Output of a DFT surrogate for known or invented materials (not calculations):

Q: What does ML-r²SCAN+U give for MgP2MoO6 [R-3]?
A: The formation energy is -2.37 eV/atom.